Properties predicted by machine learning for materials that may not exist (not first-principles results):

With an ML model of the study of a defect (r2SCAN, against HSE06's band edges, with one trapped carrier's self-interaction removed), we obtain for an iodine dopant on a tellurium site in zinc-blende beryllium telluride (remark: further charges may be stable) a ΔHf of the defect at EF = E_VBM + Eg/2 in its most favorable growth limit of 1.32 eV. Calculations on Cl on O's site in LaRhO3 (space group Pnma) (in the growth that favours it most) with ML-r2SCAN with HSE06 band edges (remark: further charges may be stable) yield a midgap formation energy of 2.53 eV.